Machine-learning estimates, not calculations

We ran ML-estimated HSE06 on an extra, interstitial fluorine atom beside a copper atom at an interstitial site in monoclinic HfO2 and found that its binding energy for Cu_i(+2) + F_i(0) → Cu_i–F_i(+2) is 0.57 eV.